Surrogate-model predictions

| formula | symmetry | system | theory | result |
|---|---|---|---|---|
| zinc-blende SiGe | F-43m | N on Si's site next to P on Ge's site, an ordered alloy | surrogate HSE | E_bind (positive if bound) for N(Si)[−] + P(Ge)[+] → (N(Si)–P(Ge))[0] 1.18 eV |
| indium gallium zinc oxide | P2/m, #10 | vacancy–Ca defect pair (Va(In)–Ca(Zn)), an ordered alloy | ML-predicted HSE | E_bind (positive if bound) for Ca(Zn)[0] + Va(In)[3−] → (Ca(Zn)–Va(In))[3−] 0.17 eV |
| 4H-carborundum | P6_3mc, #186 | O–Sn defect pair (O(i)–Sn(Si)) | ML-predicted HSE | E_bind (positive if bound) for Sn(Si)[0] + O(i)[2−] → (Sn(Si)–O(i))[2−] 0.11 eV |
| wurtzite BeO | P63mc | Ga on O's site next to interstitial Fe | ML-estimated HSE | E_bind (positive if bound) for Ga(O)[+] + Fe(i)[+] → (Ga(O)–Fe(i))[2+] 2.25 eV |
| monoclinic hafnium(IV) oxide | P2_1/c, #14 | vacancy–Ag defect pair (Va(Hf)–Ag(Hf)) | surrogate HSE | E_bind (positive if bound) for Ag(Hf)[3−] + Va(Hf)[2−] → (Ag(Hf)–Va(Hf))[5−] 0.03 eV |
| monoclinic zirconium(IV) oxide | P2_1/c, #14 | Co–Mo defect pair (Co(i)–Mo(Zr)) | estimated HSE | E_bind (positive if bound) for Mo(Zr)[0] + Co(i)[+] → (Mo(Zr)–Co(i))[+] 0.34 eV |
| bixbyite In2O3 | Ia-3 | C on In's site next to Mo on In's site | ML-HSE | E_bind (positive if bound) for C(In)[+] + Mo(In)[2+] → (C(In)–Mo(In))[3+] 0.34 eV |
| monoclinic gallium sesquioxide | - | Ni–Li defect pair (Ni(i)–Li(i)) | surrogate HSE | E_bind (positive if bound) for Li(i)[+] + Ni(i)[2+] → (Li(i)–Ni(i))[3+] -0.63 eV |